Estimates, from a fitted model

ML-estimated highest phonon frequency [cm-1]:
HCClO [R-3m, #166] 3200
InSnO [P4/nmm] 420
Y5Br8 [C2/m, #12] 240
Sr3GeBr2 160
NiSnSe3 260
SnNb2O7 910
RbAuS5 470
AlZn3Ge3AsO13 990